## orthorhombic Ca₆Sr₃Ra₆Se₂S₁₃ (Immm)
ML-r2SCAN+rVV10 results
formation energy: -2.37 eV/atom

## orthorhombic Ta₂LiF₁₁ (Ibam)
ML-DFT (r2SCAN) results
hole mass: 17.0 m_e

## monoclinic PtSnO₆C (P2₁), (10-1) facet, from the bulk band edges
ML-hybrid DFT (HSE06) results
ionization potential: 8.55 eV

## 1L SnO/Sn (101)
ML-r2SCAN+rVV10 with HSE06 band edges results
remark: this method failed a lab check
electron barrier: 1.80 eV

## hexagonal AlKO₂ (P6₃/mmc), (10-10) facet
ML-DFT (r2SCAN) results
adsorption energy of F by r2SCAN: 0.06 eV

## a-ZrO₂ with a Ta₃Ni overlayer, with 7 interfacial O atoms per nm²
ML-DFT (r2SCAN) results
remark: a learned potential made the glass
unrelaxed work of separation: 3.04 J/m²

## tetragonal Zn₄Pt₃MgRh₂ (P-4m2)
ML-DFT (r2SCAN) results
bulk modulus: 178 GPa

## orthorhombic CsHf₃SiAsIrPt (Cmcm)
ML-DFT (r2SCAN) results
shear modulus: 33.3 GPa

## amorphous Si64Al22P14 oxide
ML-r2SCAN+rVV10 results
remark: a learned potential made the glass
density: 2.31 g/cm³

## cubic Ga₂IrRu (Fm-3m)
ML-DFT (r2SCAN) results
plasma frequency: 6.68 eV

## amorphous Si58Al32P10 oxide
ML-r2SCAN with HSE06's shift results
remark: a learned potential made the glass; this method failed a lab check
estimated Tauc gap: 6.83 eV

## hexagonal Ga₆Co₄La (P-6m2)
ML-DFT (r2SCAN) results
estimated band gap: 0.00 eV